Cs2Li3GaO4 [Ibam] by ML-DFT-r2SCAN → estimated least direct gap slope with log volume -5.6 eV
Li3WO3N [Pmn21] by ML-r2SCAN shifted to the HSE06 gap → onset of direct absorption at 1 per μm 5.7 eV
FeLa₂Ge₄ [P4/nmm] by ML-DFT-r2SCAN → vibrational free energy (298 K) -39 meV/atom
CaClF [P4/nmm], at 300 K by ML-r2SCAN+rVV10 → lattice thermal conductivity (c) 2.1 W/(m K)
BaZn3TiN4 [Cm], Ti on Zn's site, in the growth that favours it most by ML-r2SCAN with HSE06 band edges (remark: further charges may be stable) → formation energy with Fermi level at valence band top (charge +2) -2.5 eV
GaIr₃La₆ [Amm2] by ML-DFT-r2SCAN → sunlight absorbed by an opaque piece 42 %
BaAlBO₃F₂ [P-62c] by ML-DFT-r2SCAN → total infrared intensity 4716 km/mol
Sn₂PdMg [P2₁/m] by ML-DFT-r2SCAN → permittivity at 633 nm (ε2) 25